Values estimated by a neural network for materials that may not exist:

| compound | theory | predicted first layer's gap [eV] |
|---|---|---|
| In0.1875Ga0.8125As0.75Sb0.25/Al0.25Ga0.75As0.75P0.25 heterojunction, coherently strained to (001)-oriented In0.125Al0.875As | ML-HSE06+SOC | 0.7 |
| In0.1875Ga0.8125As0.0625Sb0.9375/GaAs0.0625Sb0.9375 heterojunction, coherently strained to (001)-oriented InAs | ML-HSE06+SOC | 0.41 |
| In0.1875Ga0.8125As/Zn0.4375Cd0.4375Mg0.125Se heterojunction, coherently strained to (001)-oriented GaAs | ML-HSE06+SOC | 1.0 |
| In0.625Ga0.375As/AlAs0.875Sb0.125 heterojunction, coherently strained to (001)-oriented Ge0.9Sn0.1 | ML-HSE06+SOC | 0.6 |